formula	space group	system	method	remark	result
Ni3Pt on amorphous HfO2	-	-	ML-r²SCAN	a learned potential made the glass	work of separation W_sep without relaxation 1.96 J m-2
zinc metatitanate (0001) [R-3] with a magnesium chloride (0001) [P-3m1] overlayer	-	-	ML-r²SCAN+rVV10 with HSE06 band edges	-	Ev(MgCl2) - Ev(ZnTiO3) -2.15 eV
orthorhombic Zn3W2Mo3	No. 71	-	ML-r²SCAN	-	modulus of elasticity in shear 91 GPa
trigonal YS2O6	No. 162	-	ML-HSE06	-	predicted E_gap 0.94 eV
K2Mg2AsP	P4mm	-	ML-r²SCAN+rVV10	-	predicted E_gap 2.01 eV
CaSO4	Cmcm	Mg on Ca's site	ML-DD-RSH-CAM	further charges may be stable	(+1/0) level relative to the valence band maximum 2.14 eV
monoclinic YBiSe3	No. 11	H_i center, in the growth that favours it most	ML-r²SCAN+rVV10 with HSE06 band edges	further charges may be stable	formation energy for EF in the middle of the band gap 1.31 eV
W in Al at 800 K	-	-	ML-r²SCAN	-	Gibbs energy of GB segregation -0.35 eV
SrLa2GeN	P4/mmm	neutral N vacancy, N-rich	ML-r²SCAN	-	E_f 3.49 eV
monoclinic KInW2O8	No. 13	K/In site exchange, charge: 0	ML-r²SCAN	-	formation energy of a pair of neighbouring anti-site defects 2.82 eV
interface between ruthenium aluminide (110) and hafnium silicate (100)	-	-	ML-r²SCAN+rVV10 with HSE06 band edges	-	n-SBH 2.71 eV
cubic Nb3Cu	No. 223	niobium vacancy migration, path: the easiest	ML-r²SCAN on a learned potential's paths	-	activation barrier for hopping 0.43 eV
hexagonal FeMnB2O5	No. 174	-	ML-HSE06	-	predicted E_gap 3.51 eV
Ba3Ir7B2	R-3m	(10-14) surface	ML-r²SCAN	-	work function 2.83 eV
rhombohedral Al(H2PO4)3	No. 161	(11-20) slab, from the bulk band edges	ML-r²SCAN	-	IP 8.42 eV
hexagonal Zr6CrIn2	No. 189	(11-21) slab	ML-r²SCAN	-	surface energy γ 1.62 J m-2